ML estimates for possibly hypothetical materials:

[ML-r²SCAN+rVV10] Hf₂₁.₄Zr₁₁.₁Al₇.₁O₃₀.₂N₃₀.₂ glass (remark: a learned potential made the glass): formation energy = -2.60 eV/atom
[ML-r²SCAN+rVV10] hafnium niobium zirconium silicon oxide glass (Hf₀.₄Nb₀.₃Zr₀.₁₇Si₀.₁₃O₂.₁₅) (remark: a learned potential made the glass): formation energy = -3.32 eV/atom
[ML-r²SCAN+rVV10] Ca-S-Se glass (22 at.% S and 20 at.% Se, balance Ca) (remark: a learned potential made the glass): formation energy = -1.53 eV/atom
[ML-r²SCAN+rVV10] Se-Ge-Te glass (32 at.% Ge and 30 at.% Te, balance Se) (remark: a learned potential made the glass): formation energy = -0.08 eV/atom